Surrogate-model predictions

We ran ML-HSE on a Na_Hf-Sc_Hf pair in baddeleyite-type HfO2 (remark: shallow levels aren't counted) and found that its acceptor level (0/−1) above E_v is 0.88 eV. We ran estimated HSE on a Sb_Si-Fe_i pair in diamond cubic Si (remark: shallow levels aren't counted) and found that its double donor level (+2/+1) above E_v is 0.34 eV.